# Approximate values from a learned model (not first-principles results)

[ML-r2SCAN] largely disordered AlAu electrode on a-HfO2, with 2 O/nm² at the interface (remark: a learned potential made the glass; this method failed a lab check): effective work function = 3.7 eV
[ML-r2SCAN] Zn2(TeO3)Cl2 (Pccn, No. 56), Vac_{O}^× defect, O-rich: formation energy = 3.3 eV
[ML-r2SCAN with HSE06's shift] amorphous P25Ge4Se71 (remark: a learned potential made the glass; this method failed a lab check): predicted Tauc gap = 1.7 eV
[ML-r2SCAN] SrSF6 (R-3m, No. 166): electron effective mass = 2.0 electron masses
[ML-r2SCAN+rVV10] NaRaP (Pnma, No. 62): predicted band gap = 1.3 eV
[ML-r2SCAN+rVV10, quasi-harmonic to first order] Sc3SbTe2 (R-3m, No. 166): mean linear thermal expansion at 300 K by r2SCAN = 12 10⁻⁶/K
[ML-G0W0 with spin-orbit coupling] Be2SBr6 (C2/m, No. 12): predicted band gap = 4.4 eV
[ML-r2SCAN] SbZn5 (Cmmm): bulk modulus = 67 GPa
[ML-r2SCAN] Al2Bi12Pd5Pt2Rh3 (R-3, No. 148): predicted band gap = 0.0 eV
[ML-r2SCAN+rVV10] Ti5Si4(001) grown on SnNb2O6(100) (remark: this method failed a lab check): work of separation = 2.0 J/m²
[ML-r2SCAN] N2Pd2Pb (P4/mbm, No. 127): plasma frequency = 3.9 eV
[ML-r2SCAN+rVV10 with HSE06 band edges] P6/mmm YGa2(10-11) on F-43m GaN(110) (remark: this method failed a lab check): electron barrier = 0.9 eV
[ML-r2SCAN] LaSi on β-Ga2O3(-201): interface energy = -4.3 J/m²
[ML-r2SCAN+rVV10] RbErS2(0001) grown on SiC2N4(100) (remark: this method failed a lab check): work of separation = 0.3 J/m²
[ML-r2SCAN+rVV10] Rb2CrS2 (Immm, No. 71): electron effective mass = 2.0 electron masses
[ML-HSE06 + spin-orbit coupling] InGaAs (In content 50%)/AlP heterostructure, pseudomorphic on In0.25Al0.75As(001) (remark: this method failed a lab check): electron barrier from the first layer into the second = 0.1 eV
[ML-HSE06 + spin-orbit coupling] AlGaAs (Al content 6.25%)/AlGaAs (Al content 68.75%) heterostructure, pseudomorphic on In0.5Al0.5As(001) (remark: this method failed a lab check): electron barrier from the first layer into the second = 0.4 eV
[ML-r2SCAN+rVV10] Ta2PdS5 (P4/mmm, No. 123): predicted band gap = 0.0 eV
[ML-r2SCAN] Co electrode on a-SiO2 (remark: a learned potential made the glass): unrelaxed work of separation = 1.0 J/m²
[ML-r2SCAN] La2Cr2O7 (Cmc2_1, No. 36): shear modulus = 70 GPa
[ML-r2SCAN with HSE06's shift] melt-quenched amorphous (SiO2)0.787(Al2O3)0.093(BaO)0.12 (remark: a learned potential made the glass; this method failed a lab check): predicted Tauc gap = 6.7 eV
[ML-r2SCAN] Ga2Si2O7 (C2/m, No. 12): shear modulus = 84 GPa
[ML-HSE06] MgY2S4 (Pnma): electronic permittivity = 4.7
[an ML model of a learned potential] amorphous N27Te73: density = 5.4 g/cm³